Output of a DFT surrogate:

crystal, theory, interfacial energy per unit area (γ_int) [J/m^2]
CdS(0001) with a ScRu overlayer, ML-DFT-r2SCAN, -1.18
AlSb(001) with a TiSb2 overlayer, ML-DFT-r2SCAN, 0.98